# A fitted model's guesses for materials that may not exist

At the ML-r²SCAN+rVV10 level, C9Li8N4 (space group P42/n) shows an average electron effective mass of 1.6 mₑ.
According to ML-r²SCAN+rVV10, CsPuSe4 (space group P4/nbm) has an average electron effective mass of 6 mₑ.
According to ML-r2SCAN meta-GGA, CuPdTeO6 (space group C2/c) has an average electron effective mass of 3 mₑ.
According to ML-r2SCAN meta-GGA, BaAgPdF6 (space group P1) has an average electron effective mass of 7 mₑ.